formula, theory, remark, ε_s
"lanthanum-hydrogen glass (62 at.% La and 38 at.% H, 2.319 g/cm3)", ML-r2SCAN meta-GGA, a learned potential made the glass, 17.0
"antimony-selenium-sulfur glass (4 at.% Sb, 65 at.% Se and 31 at.% S)", ML-r2SCAN meta-GGA, a learned potential made the glass, 7.48
Zr-Nb-W-O glass (cation ratio Zr:Nb:W = 59:26:15), ML-r2SCAN meta-GGA, a learned potential made the glass, 20.5
"gallium-tungsten-silicon-selenium glass (25 at.% Ga, 18 at.% W, 24 at.% Si and 33 at.% Se)", ML-r2SCAN meta-GGA, a learned potential made the glass, 14.5